Calculated results with some random noise added

HZO (HfZrO4) (Pc, #7), oxygen monovacancy paired with aluminum substituting for hafnium, an ordered alloy | approximate HSE06 hybrid DFT | E_b for (Al_Hf–V_O)⁰ from Al_Hf⁻ + V_O⁺ (energy cost of separating the pair): 0.44 eV